Approximate values from a learned model for possibly hypothetical materials (not simulated directly).

* Nb₃Co₂Ru intermetallic (P4/mmm, #123): ML-r2SCAN meta-GGA absorption cross section per unit volume of a small sphere in water from 400 to 700 nm 8.12 μm²/μm³
* Y2WSi (P21/m): ML-r2SCAN meta-GGA absorption cross section per unit volume of a small sphere in water from 400 to 700 nm 14.1 μm²/μm³
* Nb₆IrGa intermetallic (Pm3̄, #200): ML-r2SCAN meta-GGA absorption cross section per unit volume of a small sphere in water from 400 to 700 nm 10.5 μm²/μm³
* Y₁₀Na₃S₃ (yttrium sodium sulfide) (Pmmn, #59): ML-r2SCAN meta-GGA absorption cross section per unit volume of a small sphere in water from 400 to 700 nm 29.9 μm²/μm³
* Ac₃Y₃InP₂S₃ (P6₃mc, #186): ML-r2SCAN+rVV10 absorption cross section per unit volume of a small sphere in water from 400 to 700 nm 17.7 μm²/μm³
* ordered Ba₀.₄Sr₀.₆As₂Pd (P3̄m1, #164): ML-r2SCAN meta-GGA absorption cross section per unit volume of a small sphere in water from 400 to 700 nm 15.1 μm²/μm³
* Nb₄GaAsSe₂ (P2/m, #10): ML-r2SCAN meta-GGA absorption cross section per unit volume of a small sphere in water from 400 to 700 nm 13.7 μm²/μm³
* RhV₂Te₆ (rhodium vanadium telluride) (P6₃/m, #176): ML-r2SCAN meta-GGA absorption cross section per unit volume of a small sphere in water from 400 to 700 nm 12.6 μm²/μm³
* MgRuIn intermetallic (I4mm, #107): ML-r2SCAN meta-GGA absorption cross section per unit volume of a small sphere in water from 400 to 700 nm 12.7 μm²/μm³
* BaSr₂Sb₃ (barium strontium antimonide) (P3m1, #156): ML-r2SCAN+rVV10 absorption cross section per unit volume of a small sphere in water from 400 to 700 nm 11.7 μm²/μm³
* Nb2BeB2 (P4/mbm): ML-r2SCAN meta-GGA absorption cross section per unit volume of a small sphere in water from 400 to 700 nm 11.5 μm²/μm³
* Pt₅Rh₄Zn intermetallic (P4/mmm, #123): ML-r2SCAN meta-GGA absorption cross section per unit volume of a small sphere in water from 400 to 700 nm 10.0 μm²/μm³
* LaInAl₃ intermetallic (I4mm, #107): ML-r2SCAN meta-GGA absorption cross section per unit volume of a small sphere in water from 400 to 700 nm 11.6 μm²/μm³
* ordered Zr₂.₅Ti₀.₅Mg₂ (P4/mmm, #123): ML-r2SCAN meta-GGA absorption cross section per unit volume of a small sphere in water from 400 to 700 nm 15.0 μm²/μm³
* Sc3Cd3O (Fd-3m): ML-r2SCAN meta-GGA absorption cross section per unit volume of a small sphere in water from 400 to 700 nm 20.7 μm²/μm³
* CaCu4Sb12 (Im-3): ML-r2SCAN meta-GGA absorption cross section per unit volume of a small sphere in water from 400 to 700 nm 12.6 μm²/μm³